Estimates, from a fitted model

# ML-estimated stiffness coefficient C11 [GPa]; ML-estimated θ_D [kelvin]; ML-estimated compression modulus [GPa]; ML-estimated Young's modulus [GPa]
MgAlNi<sub>2</sub> = 160 423 126 143
AgIn2S3I = 49.7 169 30.2 34.1
CsLiTe [P4/nmm] = 31.6 159 17.0 24.9
Tb<sub>2</sub>Te<sub>2</sub>O<sub>7</sub> [Fd-3m] = 158 341 98 115
Ga<sub>2</sub>Rh = 238 356 144 174
K<sub>2</sub>LiScCl<sub>6</sub> = 41.6 260 22.4 32.0
Cu<sub>0.97</sub>Au<sub>0.03</sub> = 173 333 143 129
Ba2SrY2Te2O12 = 217 442 125 169